Estimated by a model fitted to DFT

We ran ML-predicted r²SCAN+rVV10 on La4Ti3O12(10-14) (R-3) deposited on SrMoO4(001) (I41/a) and found that its work of separation is 1 J/m^2.

When I4/mcm BaTe2(101) on P63mc BeO(10-10) is calculated with ML-predicted r²SCAN+rVV10, the work of separation is 0.4 J/m^2.